Formula	Space group	Case	Functional	Result
ZnO(0001) contacted by Ir	-	-	ML-r²SCAN	γ$_{int}$ 2.38 J/m²
SrTbAgTe3	Cmcm	Ag migration by the interstitial mechanism, charge: 1, path: the easiest	ML-HSE06 on a learned potential's paths	migration energy barrier 0.63 eV